# Machine-learning estimates for real and hypothetical materials

formula; method; energy per unit area to separate the interface into unrelaxed slabs [J m-2]
Pt3Sn(111)/monolayer SnSe junction; ML-r²SCAN+rVV10; 1.59
IrTe2/monolayer MoTe2 junction; ML-r²SCAN+rVV10; 0.35